According to ML-r2SCAN + SOC, orthorhombic CdAu<sub>2</sub>(SO<sub>4</sub>)<sub>4</sub> [Fdd2, #43] has a magnitude of the conduction-band spin splitting of 0.4 meV.
According to ML-r2SCAN + SOC, monoclinic LiGe<sub>2</sub>O<sub>2</sub>(SbO<sub>4</sub>) [C2/c, #15] has a magnitude of the conduction-band spin splitting of 0.0 meV.
According to ML-r2SCAN + SOC, BaAuAsS4 [P2/c] has a magnitude of the conduction-band spin splitting of 0.0 meV.
At the ML-r2SCAN + SOC level, Cs4ZnW3O12 [P-1] shows a magnitude of the conduction-band spin splitting of 0.0 meV.
At the ML-r2SCAN + SOC level, rhombohedral Li<sub>8</sub>HfO<sub>6</sub> [R-3, #148] shows a magnitude of the conduction-band spin splitting of 0.0 meV.
At the ML-r2SCAN + SOC level, monoclinic CrGaF<sub>6</sub> [Pm, #6] shows a magnitude of the conduction-band spin splitting of 0.1 meV.
According to ML-r2SCAN + SOC, monoclinic Cd<sub>2</sub>AlTaO<sub>6</sub> [C2/m, #12] has a magnitude of the conduction-band spin splitting of 0.0 meV.
At the ML-r2SCAN + SOC level, MgPd(ClO4)2 [Pnma] shows a magnitude of the conduction-band spin splitting of 0.0 meV.
At the ML-r2SCAN + SOC level, Mg2Al4SiSnSb8 [R3] shows a magnitude of the conduction-band spin splitting of 1.4 meV.
At the ML-r2SCAN + SOC level, monoclinic InGe<sub>2</sub>O<sub>2</sub>(AsO<sub>4</sub>) [C2/c, #15] shows a magnitude of the conduction-band spin splitting of 0.0 meV.
According to ML-r2SCAN + SOC, monoclinic C<sub>8</sub>H<sub>8</sub>CuN<sub>2</sub>O<sub>6</sub> [P2<sub>1</sub>/c, #14] has a magnitude of the conduction-band spin splitting of 0.0 meV.
At the ML-r2SCAN + SOC level, SeO3 [C2/m] shows a magnitude of the conduction-band spin splitting of 0.0 meV.
According to ML-r2SCAN + SOC, trigonal KCdSbBr<sub>6</sub> [P312, #149] has a magnitude of the conduction-band spin splitting of 90.9 meV.
At the ML-r2SCAN + SOC level, orthorhombic SiBiRhSe<sub>3</sub>O<sub>2</sub> [Ccc2, #37] shows a magnitude of the conduction-band spin splitting of 30.3 meV.
According to ML-r2SCAN + SOC, rhombohedral HfTi<sub>3</sub>Cu<sub>16</sub>Se<sub>16</sub> [R3, #146] has a magnitude of the conduction-band spin splitting of 0.5 meV.
At the ML-r2SCAN + SOC level, monoclinic CsAsSeS [Cc, #9] shows a magnitude of the conduction-band spin splitting of 7.8 meV.
According to ML-r2SCAN + SOC, orthorhombic CsRb<sub>3</sub>Se<sub>2</sub> [Pmc2<sub>1</sub>, #26] has a magnitude of the conduction-band spin splitting of 0.0 meV.
According to ML-r2SCAN + SOC, triclinic K<sub>2</sub>Na<sub>3</sub>Sc<sub>5</sub>P<sub>10</sub>O<sub>35</sub> [P-1, #2] has a magnitude of the conduction-band spin splitting of 0.0 meV.
According to ML-r2SCAN + SOC, SrSn2Se3 [C2/c] has a magnitude of the conduction-band spin splitting of 0.0 meV.
At the ML-r2SCAN + SOC level, RhTe6I3 [R-3c] shows a magnitude of the conduction-band spin splitting of 0.0 meV.
At the ML-r2SCAN + SOC level, monoclinic C<sub>16</sub>H<sub>14</sub>N<sub>2</sub>OS [P2<sub>1</sub>, #4] shows a magnitude of the conduction-band spin splitting of 0.0 meV.
At the ML-r2SCAN + SOC level, orthorhombic SO<sub>3</sub> (sulfur(VI) oxide) [Pnna, #52] shows a magnitude of the conduction-band spin splitting of 0.0 meV.
According to ML-r2SCAN + SOC, triclinic KS<sub>3</sub>Br [P-1, #2] has a magnitude of the conduction-band spin splitting of 0.0 meV.
According to ML-r2SCAN + SOC, triclinic In<sub>3</sub>TeAsAu<sub>3</sub>Cl<sub>19</sub> [P1, #1] has a magnitude of the conduction-band spin splitting of 15.2 meV.
At the ML-r2SCAN + SOC level, NO3 [P4/m] shows a magnitude of the conduction-band spin splitting of 0.0 meV.
At the ML-r2SCAN + SOC level, Ca2Be3CrSeN6 [P213] shows a magnitude of the conduction-band spin splitting of 0.3 meV.
According to ML-r2SCAN + SOC, orthorhombic Cs<sub>2</sub>BiBr<sub>5</sub> [Pnma, #62] has a magnitude of the conduction-band spin splitting of 0.0 meV.
At the ML-r2SCAN + SOC level, triclinic C<sub>20</sub>H<sub>16</sub>Cl<sub>2</sub> [P-1, #2] shows a magnitude of the conduction-band spin splitting of 0.0 meV.
According to ML-r2SCAN + SOC, tetragonal Cs<sub>2</sub>TlCa<sub>2</sub>F<sub>7</sub> [I4/mmm, #139] has a magnitude of the conduction-band spin splitting of 0.0 meV.
At the ML-r2SCAN + SOC level, Sr2Te2Se3O15 [P21] shows a magnitude of the conduction-band spin splitting of 16.5 meV.
At the ML-r2SCAN + SOC level, CeCdO(NbO4) [C2/c] shows a magnitude of the conduction-band spin splitting of 0.0 meV.
At the ML-r2SCAN + SOC level, monoclinic Rb<sub>5</sub>Na<sub>3</sub>Li<sub>2</sub>F<sub>30</sub> [Cc, #9] shows a magnitude of the conduction-band spin splitting of 0.0 meV.